Estimated by a model fitted to DFT

BaNbO3 (100) on a PtO2 (110) substrate by estimated r2SCAN+rVV10 (remark: this method failed a lab check: work of separation) => work of separation W_sep 3.6 J m-2
Cd (0001)/orthorhombic perovskite-type YAlO3 (010) interface by estimated r2SCAN+rVV10 (remark: this method failed a lab check: a work of adhesion's change between two substrates) => work of separation W_sep 1.2 J m-2
Zn (0001)/rock salt-type HfC (001) interface by estimated r2SCAN+rVV10 (remark: this method has passed no lab check, and failed one on pairs that react) => work of separation W_sep 1.8 J m-2
P63/mmc NiSb(10-11) on F-43m GaSb(100) by estimated r2SCAN+rVV10 (remark: this method failed a lab check: work of separation) => work of separation W_sep 1.7 J m-2
MgTi2O5 (110) on a Rb2SnCl6 (100) substrate by estimated r2SCAN+rVV10 => work of separation W_sep 0.3 J m-2
FeAl3Si2 (100) on a NdMg2 (100) substrate by estimated r2SCAN+rVV10 => work of separation W_sep 2.3 J m-2
MgH2 (101) on a BP (110) substrate by estimated r2SCAN+rVV10 => work of separation W_sep 2.2 J m-2
NdS (100) on a Ga (111) substrate by estimated r2SCAN+rVV10 => work of separation W_sep 1.3 J m-2
PdSb2 (111) on a Hf3Al3C5 (0001) substrate by estimated r2SCAN+rVV10 => work of separation W_sep 2.8 J m-2
Ag3PS4 (100) on an Y2Ge2O7 (001) substrate by estimated r2SCAN+rVV10 => work of separation W_sep 0.8 J m-2
YPd3 (110) on a tetragonal PbTiO3 (100) substrate by estimated r2SCAN+rVV10 (remark: this method failed a lab check: work of separation) => work of separation W_sep 2 J m-2
PtSi (101) on a ZrTe3 (001) substrate by estimated r2SCAN+rVV10 => work of separation W_sep 0.9 J m-2
SrRuO3 (010) on a NbIr (110) substrate by estimated r2SCAN+rVV10 => work of separation W_sep 4.8 J m-2
Ra (110) on an YF3 (010) substrate by estimated r2SCAN+rVV10 (remark: this method failed a lab check: work of separation) => work of separation W_sep 0.5 J m-2
Ti8C5 (01-15) on an AlTi4N3 (0001) substrate by estimated r2SCAN+rVV10 => work of separation W_sep 4 J m-2
cubic C (110) on an YNiSb (110) substrate by estimated r2SCAN+rVV10 => work of separation W_sep 2.8 J m-2
TmTl (110) on a Na (110) substrate by estimated r2SCAN+rVV10 => work of separation W_sep 1 J m-2
BaMoO3 (111) on an In (101) substrate by estimated r2SCAN+rVV10 => work of separation W_sep 1.9 J m-2
FeSe2 (010) on a Ca4Sb2O (001) substrate by estimated r2SCAN+rVV10 => work of separation W_sep 0.7 J m-2
P63/mmc ScTe(10-13) on P-3m1 HfTe2(0001) by estimated r2SCAN+rVV10 => work of separation W_sep 0.9 J m-2
ZrH2 (112) on a Li (110) substrate by estimated r2SCAN+rVV10 => work of separation W_sep 1.6 J m-2
NbAs (001) on an AlF3 (01-12) substrate by estimated r2SCAN+rVV10 (remark: this method failed a lab check: work of separation) => work of separation W_sep 1.1 J m-2
Be (0001)/CuAl2-type Ta2Si (112) interface by estimated r2SCAN+rVV10 (remark: this method has passed no lab check, and failed one on pairs that react) => work of separation W_sep 3.3 J m-2
P4/mbm YB4(110) on Fm-3m Co2MnSi(111) by estimated r2SCAN+rVV10 => work of separation W_sep 4.1 J m-2
Cr (110)/Zr-terminated orthorhombic perovskite-type CaZrO3 (010) interface by estimated r2SCAN+rVV10 (remark: this method failed a lab check: a work of adhesion's change between two substrates) => work of separation W_sep 1.9 J m-2
Nb3Au (100) on a K2PdCl4 (001) substrate by estimated r2SCAN+rVV10 (remark: this method failed a lab check: work of separation) => work of separation W_sep 2.1 J m-2
P-31m Ta2N(0001) on P-3m1 BaMg2As2(0001) by estimated r2SCAN+rVV10 (remark: this method failed a lab check: work of separation) => work of separation W_sep 2.1 J m-2
Au (110) on a CuInSe2 (101) substrate by estimated r2SCAN+rVV10 (remark: this method failed a lab check: work of separation) => work of separation W_sep 1.2 J m-2
Ti2AlC (0001) on a LaBr3 (10-10) substrate by estimated r2SCAN+rVV10 (remark: this method failed a lab check: work of separation) => work of separation W_sep 1.1 J m-2
Mo2B (001) on a ScPd3 (100) substrate by estimated r2SCAN+rVV10 => work of separation W_sep 4.6 J m-2
Cs (110) on a CuAu (001) substrate by estimated r2SCAN+rVV10 => work of separation W_sep 1 J m-2
cubic GeTe (111) on an InAs (111)A substrate by estimated r2SCAN+rVV10 => work of separation W_sep 0.9 J m-2